Surrogate-model predictions

monoclinic HfO2, Be_i–Nb_Hf pair by ML-estimated HSE06 -> pairing energy (energy cost of separating the pair) for (Nb_Hf-Be_i)³⁻ formed from Nb_Hf⁻ + Be_i²⁻ 0.14 eV
β-Si3N4, Cr_i–Hf_Si pair by ML-predicted HSE06 -> pairing energy (energy cost of separating the pair) for (Hf_Si-Cr_i)²⁺ formed from Hf_Si⁰ + Cr_i²⁺ 0.5 eV
alpha-Al2O3 [R-3c], B on Al's site next to Ca on Al's site by estimated HSE06 -> pairing energy (energy cost of separating the pair) for (B_Al-Ca_Al)³⁻ formed from B_Al²⁻ + Ca_Al⁻ -0.23 eV
MgO, N_O–Li_Mg pair by ML-predicted HSE06 -> pairing energy (energy cost of separating the pair) for Fermi level in the middle of the gap -0.63 eV